For CaCO2, the room-temperature ML-estimated formation enthalpy is -2.32 eV/atom.